Machine-learning estimates for possibly hypothetical materials.

cubic ZnS(110)/CsO(110) (Cmce) stack by ML-r²SCAN+rVV10 with HSE06 band edges => ΔE_v (ZnS relative to CsO) -2.42 eV
cubic GeTe(111)/ScNiBi(110) stack by ML-r²SCAN+rVV10 with HSE06 band edges => ΔE_v (GeTe relative to ScNiBi) -0.19 eV
Ge4As2Te7(0001)/MnPS3(001) stack by ML-r²SCAN+rVV10 with HSE06 band edges => ΔE_v (Ge4As2Te7 relative to MnPS3) 2.23 eV
CaMg2N2(0001)/Ag2O3(010) stack by ML-r²SCAN+rVV10 with HSE06 band edges => ΔE_v (CaMg2N2 relative to Ag2O3) 0.79 eV